Surrogate-model predictions

bixbyite In2O3, complex of Al on the In site and Mn substituting for In
functional: ML-estimated HSE06
remark: shallow levels aren't counted
E(+2/+1) − E_VBM: 0.56 eV

α-quartz SiO2, single O interstitial and the F interstitial side by side
functional: ML-HSE06
remark: shallow levels aren't counted
transition level above valence band (-1/-3): 5.3 eV

HfZrO4 [Pc], single Si atom replacing Hf immediately neighbouring one Zn atom in place of a host Hf atom, an ordered alloy
functional: ML-estimated HSE06
remark: shallow levels aren't counted
transition level above valence band (0/-1): 1.27 eV

β-Si3N4, complex of Y at a site normally held by Si and Te on the N sublattice at nearest-neighbour separation
functional: estimated HSE06
remark: shallow levels aren't counted
(+3/+2) level measured from the valence band maximum: 0.39 eV

wurtzite GaN, complex of the Cl_N substitutional defect and C on the Ga sublattice at nearest-neighbour separation
functional: ML-estimated HSE06
remark: shallow levels aren't counted
+1/0 level, VBM-referenced: 3.06 eV

tetragonal SnO, aluminum substituting for tin next to a fluorine atom occupying an oxygen site
functional: ML-HSE06
remark: shallow levels aren't counted
(+1/0) level measured from the valence band maximum: 0.03 eV

polar orthorhombic HfO2, substitutional W on the Hf sublattice next to a Mn_i interstitial
functional: estimated HSE06
remark: shallow levels aren't counted
-5/-7 charge-state transition energy above the VBM: 5.93 eV

hafnon, HfSiO4, B on Hf's site next to P on Si's site
functional: ML-predicted HSE06
remark: shallow levels aren't counted
transition level above valence band (-3/-4): 6.74 eV

θ-Al2O3, V_Al-Cr_i complex
functional: surrogate HSE06
remark: shallow levels aren't counted
ε(+3/+2) referenced to the valence band edge: 0.52 eV

zinc-blende GaAs, interstitial K next to interstitial Li
functional: ML-HSE06
remark: shallow levels aren't counted
ε(+2/0) − E_V: 1.26 eV

4H-SiC, In at a site normally held by C paired with one O atom in place of a host Si atom at nearest-neighbour distance
functional: ML-predicted HSE06
remark: shallow levels aren't counted
+2/+1 level relative to the VBM: 0.42 eV

β-Ga2O3, Cl_O-Mn_Ga pair
functional: ML-HSE06
remark: shallow levels aren't counted
+1/0 charge-state transition energy above the VBM: 2.23 eV